{"formula": "SrTiO₃(110) [Pm3̄m]/ZrSe₃(001) [P2₁/m]", "xc": "ML-r²SCAN+rVV10", "remark": "this method failed a lab check", "work of separation [J/m2]": 0.33}
{"formula": "glassy tantalum hafnium oxide (Ta₀.₆₉Hf₀.₃₁O₂.₃₄₅)", "xc": "ML-r²SCAN+rVV10", "remark": "a learned potential made the glass", "Young's modulus E [GPa]": 105}
{"formula": "1L GeS on an In(101) electrode", "xc": "ML-r²SCAN+rVV10", "rigid work of separation [J/m2]": 0.49}
{"formula": "Mn2V4S7O7", "sg": "P63mc", "xc": "ML-r²SCAN+U and HSE06", "static εr": 16.3}